Estimated by a model fitted to DFT

{"formula": "Im-3m Nb(110) on P6/mmm ZrB2(0001)", "xc": "ML-r2SCAN+rVV10", "interface separation energy [J/m2]": 5.92}
{"formula": "Na(110) on BaO-ended BaZrO3(001) (cubic perovskite structure)", "xc": "ML-r2SCAN+rVV10", "remark": "this method failed a lab check: a work of adhesion's change between two substrates", "work of interfacial separation per unit area [J/m2]": 0.42}
{"formula": "Pm-3m CuAu3 (100) on P41212 MgAs4 (100)", "xc": "ML-r2SCAN+rVV10", "remark": "this method failed a lab check: work of separation", "interface separation energy [J/m2]": 1.4}
{"formula": "Cmcm TiSi2(010) on Pnma PtSi(011)", "xc": "ML-r2SCAN+rVV10", "interface separation energy [J/m2]": 2.89}
{"formula": "P-6m2 MoP (10-10) on F-43m GaAs (100)", "xc": "ML-r2SCAN+rVV10", "remark": "this method failed a lab check: work of separation", "interface separation energy [J/m2]": 1.23}
{"formula": "Im-3m V(110) on P21/m Ta2Se3(10-1)", "xc": "ML-r2SCAN+rVV10", "interface separation energy [J/m2]": 2.39}
{"formula": "Pnma Pt2Ge3 (201) on I-42d SiO2 (001)", "xc": "ML-r2SCAN+rVV10", "remark": "this method failed a lab check: work of separation", "interface separation energy [J/m2]": 1.53}
{"formula": "P4/mbm Mo3B2 (201) on I4/mmm MoSi2 (101)", "xc": "ML-r2SCAN+rVV10", "interface separation energy [J/m2]": 3.75}
{"formula": "Pm-3m NbO (100) on Fd-3m YRh2 (100)", "xc": "ML-r2SCAN+rVV10", "interface separation energy [J/m2]": 3.53}
{"formula": "Pm-3m LaZn(100) on Cmcm SrSn(001)", "xc": "ML-r2SCAN+rVV10", "interface separation energy [J/m2]": 1.43}
{"formula": "Pn-3m Cu2O(110) on Fm-3m Li2Se(110)", "xc": "ML-r2SCAN+rVV10", "interface separation energy [J/m2]": 1.21}
{"formula": "Pnma PtGe (101) on Pm-3m TlCl (110)", "xc": "ML-r2SCAN+rVV10", "remark": "this method failed a lab check: work of separation", "interface separation energy [J/m2]": 0.76}
{"formula": "P63/mmc Ti3Al (0001) on P42/mnm MoO2 (101)", "xc": "ML-r2SCAN+rVV10", "interface separation energy [J/m2]": 4.38}
{"formula": "Pmmn CuTe (001) on P63/m Si3N4 (10-10)", "xc": "ML-r2SCAN+rVV10", "remark": "this method failed a lab check: work of separation", "interface separation energy [J/m2]": 0.47}
{"formula": "P-6m2 TaN (10-10) on Pbam PbZrO3 (011)", "xc": "ML-r2SCAN+rVV10", "remark": "this method failed a lab check: work of separation", "interface separation energy [J/m2]": 1.08}
{"formula": "I4/mmm NbGa3 (001) on I4/mcm BaTe2 (101)", "xc": "ML-r2SCAN+rVV10", "remark": "this method failed a lab check: work of separation", "interface separation energy [J/m2]": 1.32}
{"formula": "P213 CoSi (110) on Fd-3m LaNi2 (111)", "xc": "ML-r2SCAN+rVV10", "interface separation energy [J/m2]": 3.12}
{"formula": "P6/mmm YCu5 (10-10) on P63/mmc MoTe2 (0001)", "xc": "ML-r2SCAN+rVV10", "remark": "this method failed a lab check: work of separation", "interface separation energy [J/m2]": 1.16}
{"formula": "Im-3m Mo (100) on P-3m1 Ag2F (10-10)", "xc": "ML-r2SCAN+rVV10", "interface separation energy [J/m2]": 3}
{"formula": "P63mc CdBr2 (0001) [4H polytype] on Pm-3m BaSnO3 (110)", "xc": "ML-r2SCAN+rVV10", "interface separation energy [J/m2]": 0.33}
{"formula": "Im-3m W(100) on R-3c TeO3(01-12)", "xc": "ML-r2SCAN+rVV10", "remark": "this method failed a lab check: work of separation", "interface separation energy [J/m2]": 6.95}
{"formula": "P-6m2 TaN(11-20) on P-6m2 NbN(10-11)", "xc": "ML-r2SCAN+rVV10", "interface separation energy [J/m2]": 4.06}
{"formula": "Fd-3m LaNi2(111) on Pm-3m AuZn(111)", "xc": "ML-r2SCAN+rVV10", "interface separation energy [J/m2]": 2.51}
{"formula": "Bi (0001) bonded to NaF (110) (rock salt structure)", "xc": "ML-r2SCAN+rVV10", "remark": "this method failed a lab check: a work of adhesion's change between two substrates", "work of interfacial separation per unit area [J/m2]": 0.21}
{"formula": "Au (111) bonded to ThO2 (111) (fluorite structure)", "xc": "ML-r2SCAN+rVV10", "remark": "this method failed a lab check: a work of adhesion's change between two substrates", "work of interfacial separation per unit area [J/m2]": 0.74}
{"formula": "Fd-3m YPt2(110) on P-3m1 TiSe2(0001)", "xc": "ML-r2SCAN+rVV10", "interface separation energy [J/m2]": 1.38}
{"formula": "Ti (0001) bonded to KTaO3 (110) (cubic perovskite structure)", "xc": "ML-r2SCAN+rVV10", "remark": "this method failed a lab check: a work of adhesion's change between two substrates", "work of interfacial separation per unit area [J/m2]": 2.38}
{"formula": "C2/c LuNbO4 (010) on P-3m1 MgI2 (0001)", "xc": "ML-r2SCAN+rVV10", "interface separation energy [J/m2]": 0.25}
{"formula": "R-3m Sb2Te3 (0001) on P42/nmc HfO2 (100)", "xc": "ML-r2SCAN+rVV10", "interface separation energy [J/m2]": 0.47}
{"formula": "Pnnm Pd2B (010) on P42/mnm RuO2 (100)", "xc": "ML-r2SCAN+rVV10", "interface separation energy [J/m2]": 3.52}
{"formula": "Pm-3m Ti3InN(110) on P63/mmc Zr(10-11)", "xc": "ML-r2SCAN+rVV10", "interface separation energy [J/m2]": 3.82}
{"formula": "Fm-3m HoTe(100) on Fm-3m Mg2Si(110)", "xc": "ML-r2SCAN+rVV10", "remark": "this method failed a lab check: work of separation", "interface separation energy [J/m2]": 1.18}